Surrogate-model predictions

| crystal | functional | remark | interfacial work of separation [J/m^2] |
|---|---|---|---|
| cubic ZnS(110)/cubic pyrochlore Ca2Nb2O7(110) junction | ML-r2SCAN+rVV10 | - | 0.69 |
| TiSi2(001) [Fddd]/orthorhombic perovskite BaPbO3(001) junction | ML-r2SCAN+rVV10 | this method failed a lab check: work of separation | 3.71 |